Estimated by a model fitted to DFT

formula  method  remark  interface separation energy [J m-2]
R-3m NaLuS2(0001) on C2/c GdNbO4(22-1)  surrogate r2SCAN+rVV10  -  0.6
hexagonal Ta₄AlC₃(0001) with a β-WP₂(021) overlayer  surrogate r2SCAN+rVV10  -  3.57
Pm-3m ScAl3(111) on Cmc21 Si2N2O(100)  surrogate r2SCAN+rVV10  this method failed a lab check: work of separation  2.88
C40 NbGe₂(101̄0) with a cubic V₃Ge(110) overlayer  surrogate r2SCAN+rVV10  -  4.98
cubic RbAu(110) with a cubic ScN(100) overlayer  surrogate r2SCAN+rVV10  -  0.57
Pm-3m BaMoO3(100) on Fm-3m ThSe(100)  surrogate r2SCAN+rVV10  -  3.35
P4/mmm FePd(101) on Cmcm CaPtO3(001)  surrogate r2SCAN+rVV10  this method failed a lab check: work of separation  1.74
cubic BeSe(110) with a cubic Ti₂C(110) overlayer  surrogate r2SCAN+rVV10  this method failed a lab check: work of separation  1.96
tetragonal MnIr(112) with a cubic TiC(100) overlayer  surrogate r2SCAN+rVV10  -  3.12
P4/nmm ZrSiS(001) on Fm-3m Rh(111)  surrogate r2SCAN+rVV10  -  2.13
cubic Mg₂Sn(111) with a monoclinic AlNbO₄(110) overlayer  surrogate r2SCAN+rVV10  -  0.9
cubic HfO₂(110) with a fluorite-type PtIn₂(110) overlayer  surrogate r2SCAN+rVV10  this method failed a lab check: work of separation  0.93
Imm2 Cu2SnTe3(010) on Ia-3 Dy2O3(110)  surrogate r2SCAN+rVV10  this method failed a lab check: work of separation  0.48
cubic FeSi(100) with a post-perovskite CaPtO₃(011) overlayer  surrogate r2SCAN+rVV10  -  3.03
α-SnWO₄(010) with a hexagonal BaAg₅(112̄1) overlayer  surrogate r2SCAN+rVV10  this method failed a lab check: work of separation  1.24
trigonal Pr₂O₃(0001) with a L12 NbRh₃(100) overlayer  surrogate r2SCAN+rVV10  this method failed a lab check: work of separation  1.92